These calculated values have been blurred a little, so none is exact

Calculations on S on N's site next to Si on Ga's site in wurtzite GaN (space group P63mc) with approximate HSE yield a binding energy (positive if bound) for neutral pair from neutral constituents of -0.78 eV.
Calculations on an Al vacancy next to an O vacancy ($\mathrm{V_{Al}}$–$\mathrm{V_{O}}$) in sapphire (alumina) with approximate HSE (remark: the host may rearrange around v_Al–v_O(-3)) yield a (-2/-3) triple acceptor level above the valence band of 5.54 eV.
With approximate HSE, we obtain for a F-on-O substitution next to a Mg-on-Hf substitution ($\mathrm{F_{O}}$–$\mathrm{Mg_{Hf}}$) in o-hafnium oxide (space group Pca2$_1$, orthorhombic) a (-1/-3) transition level above the valence band of 5.42 eV.
With approximate HSE, we obtain for F on C's site next to P on C's site in 4H-SiC (space group P63mc) a binding energy (positive if bound) for neutral pair from neutral constituents of 2.17 eV.